Machine-learning estimates, not calculations

Compound  Symmetry  Case  Method  Remark  Result
bixbyite Y2O3  -  Hf_Y–V_Y pair with charge -2  surrogate r2SCAN  -  migration enthalpy 3.24 eV
CuAu-type InGaAs2  -  nearest-neighbour configuration of an empty Ga lattice site and the B_In substitutional defect, an ordered alloy  ML-estimated HSE06  -  binding energy of the -1 complex 0.08 eV
Y3Al5O12  Ia-3d  migration of interstitial Te, garnet, charge 0  ML-estimated HSE06  -  energy barrier for diffusion (excluding formation) 0.8 eV
silicon  -  extra Na atom between lattice sites paired with an interstitial Cl atom at nearest-neighbour distance  surrogate HSE06  -  defect-pair binding energy for Cl_i(+1) + Na_i(+1) → Cl_i–Na_i(+2) -0.06 eV
α-quartz GeO2  P3121  complex of Mg on the Ge site and an extra, interstitial Be atom  ML-estimated HSE06  -  pair binding energy at total charge +2 1.19 eV
bixbyite In2O3  -  lutetium on the indium site paired with the indium vacancy  surrogate HSE06  -  fixed-charge binding energy for Lu_In(0) + v_In(+2) → Lu_In–v_In(+2) 0.27 eV
rutile SnO2  -  1NN complex of an interstitial Cu atom with Sb at a site normally held by Sn  estimated HSE06  -  binding energy of the pair in charge state +3 -0.8 eV
monoclinic ZrO2  -  nearest-neighbour configuration of the Zr vacancy and the N interstitial  estimated HSE06  -  binding energy (positive if they attract) (v_Zr(-1) + N_i(+2) → v_Zr–N_i(+1)) 4.06 eV
zinc-blende ZnSe  -  C_Se–V_Se complex in charge state -2  ML-r2SCAN  -  energy barrier for diffusion (excluding formation) 2.37 eV
wurtzite BeO  -  complex of Ag at a Be site and a Si atom occupying a Be site  ML-predicted HSE06  shallow levels aren't counted  E(+2/+1) − E_VBM 1.32 eV
α-Al2O3  R-3c  Zr on the Al sublattice in the first coordination shell of a single Li atom replacing Al  estimated HSE06  shallow levels aren't counted  +1/0 charge-state transition energy above the VBM 0.85 eV
diamond-cubic Ge  Fd-3m  nearest-neighbour pair of a single As atom replacing Ge and an interstitial Li atom  ML-estimated HSE06  -  E_B (neutral) 0.05 eV